Estimates, from a fitted model

For each compound: ML-estimated elastic stiffness constant C12 [GPa]; ML-estimated volume per atom [Å³]
KSrF3: 21.8 18.83
GaO: 100 14.67
ZrI: 28.5 28.8
hexagonal Ga<sub>0.2</sub>Al<sub>0.8</sub>S (P6<sub>3</sub>/mmc): 33.8 21.2
Si<sub>0.72</sub>Sn<sub>0.28</sub>: 44.6 23.4
K<sub>2</sub>MgZnF<sub>6</sub>: 48.3 12.93
Tb<sub>2</sub>Sn<sub>2</sub>S<sub>7</sub>: 47.9 21.5
Mo<sub>3</sub>Sb<sub>4.69</sub>Te<sub>2.31</sub>: 70 22.8
Ge<sub>0.721</sub>Sn<sub>0.309</sub>Te: 17.7 28.7
IN2: 6.8 25.6
TeBr<sub>2</sub>: 8.9 33.8
Ag3Cu: 98 15.77
V2CrGe: 92 13.18
Cu<sub>1.8</sub>Zn<sub>0.2</sub>O: 90 12.91
SiB<sub>2</sub>Pd<sub>5</sub>: 159 12.38
HoKTe<sub>2</sub>: 16.5 34.8